Estimates for ideal, clean interfaces

Sr(111) on MoSi2(101) (molybdenum disilicide structure) by surrogate r2SCAN+rVV10 (remark: this method has passed no lab check, and failed one on pairs that react) -> work of separation 2.12 J/m²
bcc Mo(100) on top of orthorhombic GeS(100) by surrogate r2SCAN+rVV10 (remark: this method failed a lab check: work of separation) -> work of separation 2.74 J/m²
cubic TiRu(110) on top of monoclinic TaSe₃(001) by surrogate r2SCAN+rVV10 -> work of separation 2.44 J/m²
cubic PdCu₃(100) on top of tetragonal YSi₂(101) by surrogate r2SCAN+rVV10 -> work of separation 2.88 J/m²
anti-CdI2-structured Nb₂C(0001) with an AgMg(110) overlayer by surrogate r2SCAN+rVV10 (remark: this method has passed no lab check, and failed one on pairs that react) -> work of separation 3.21 J/m²
cubic PtSn₂(111) on top of tetragonal Cu₂S(102) by surrogate r2SCAN+rVV10 (remark: this method failed a lab check: work of separation) -> work of separation 0.93 J/m²
rhombohedral KYS₂(101̄4) on top of tetragonal PbTiO₃(100) by surrogate r2SCAN+rVV10 -> work of separation 1.71 J/m²
cubic CsPbCl₃(100) on top of rhombohedral CuAlO₂(011̄2) by surrogate r2SCAN+rVV10 -> work of separation 0.62 J/m²
zircon-structured HfSiO₄(101) with a Ta(110) overlayer by surrogate r2SCAN+rVV10 (remark: this method failed a lab check: a work of adhesion's change between two substrates) -> work of separation 1.8 J/m²
orthorhombic YGe(010) on top of tetragonal YPO₄(100) by surrogate r2SCAN+rVV10 (remark: this method failed a lab check: work of separation) -> work of separation 0.97 J/m²
fcc Pb(111) on top of rhombohedral Sr₃P₂O₈(0001) by surrogate r2SCAN+rVV10 (remark: this method failed a lab check: work of separation) -> work of separation 0.34 J/m²
cubic CoSi(100) on top of trigonal IrGe₄(101̄1) by surrogate r2SCAN+rVV10 -> work of separation 2.4 J/m²
hexagonal ZrB₂(112̄0) on top of orthorhombic NbB(111) by surrogate r2SCAN+rVV10 -> work of separation 4.81 J/m²
Fm-3m CoSi2(110) on Fm-3m Li3Sb(110) by surrogate r2SCAN+rVV10 (remark: this method failed a lab check: work of separation) -> work of separation 1.56 J/m²
tetragonal Th₂N₂Te(101) on top of hexagonal CaAgAs(101̄0) by surrogate r2SCAN+rVV10 -> work of separation 1.38 J/m²
Fm-3m ZrO2(110) on Cmcm SnSe(111) by surrogate r2SCAN+rVV10 -> work of separation 0.75 J/m²
cubic RhSi(111) on top of hexagonal Pt₂B(0001) by surrogate r2SCAN+rVV10 -> work of separation 3.44 J/m²
tetragonal Th₂N₂Te(101) on top of tetragonal BaS₃(101) by surrogate r2SCAN+rVV10 -> work of separation 0.83 J/m²
orthorhombic FeAl₆(111) on top of rock-salt KI(100) by surrogate r2SCAN+rVV10 (remark: this method failed a lab check: work of separation) -> work of separation 0.33 J/m²
Fm-3m CoO(100) on Fm-3m SrS(100) by surrogate r2SCAN+rVV10 -> work of separation 0.63 J/m²
Pmmn Ag3Sn(100) on F-43m InAs(110) by surrogate r2SCAN+rVV10 (remark: this method failed a lab check: work of separation) -> work of separation 1.02 J/m²
Pnma Ni2Si(101) on Cmcm NbB(010) by surrogate r2SCAN+rVV10 -> work of separation 4.74 J/m²
trigonal Ag₂F(101̄0) on top of tetragonal CuAl₂(101) by surrogate r2SCAN+rVV10 -> work of separation 2.26 J/m²
fcc Al(111) on top of trigonal BaMg₂Sb₂(0001) by surrogate r2SCAN+rVV10 (remark: this method failed a lab check: work of separation) -> work of separation 0.86 J/m²
cubic CdF₂(111) on top of hexagonal perovskite Ba₅Nb₄O₁₅(0001) by surrogate r2SCAN+rVV10 -> work of separation 0.56 J/m²
tetragonal BaCu₂O₂(100) on top of cubic BaF₂(111) by surrogate r2SCAN+rVV10 -> work of separation 0.57 J/m²
I41md TaAs(001) on Pnma PtGe(001) by surrogate r2SCAN+rVV10 -> work of separation 3.55 J/m²
hexagonal ZrB₂(101̄1) on top of CsCl-type YbIn(110) by surrogate r2SCAN+rVV10 -> work of separation 2.59 J/m²
cubic Ta₃Al₂C(100) on top of cubic NiMnSb(110) by surrogate r2SCAN+rVV10 -> work of separation 3.04 J/m²
I-4 Ni3P(100) on Im-3m V(110) by surrogate r2SCAN+rVV10 -> work of separation 5.09 J/m²
tetragonal SrGa₄(112) on top of bcc Li(100) by surrogate r2SCAN+rVV10 -> work of separation 1.3 J/m²
rock salt-structured CaO(001) with a Pt₃Sn(111) overlayer by surrogate r2SCAN+rVV10 (remark: this method failed a lab check: a work of adhesion's change between two substrates) -> work of separation 0.96 J/m²